Task: estimate the ML-r2SCAN meta-GGA result for orthorhombic In3AgLa2 (space group Fmmm, orthorhombic).
Answer: plasma frequency 2.86 eV